Surrogate-model predictions for known or invented materials.

We ran ML-r2SCAN+U on CoCl₂·4H₂O (space group P2₁/c) and found that its G-modulus is 11.5 GPa.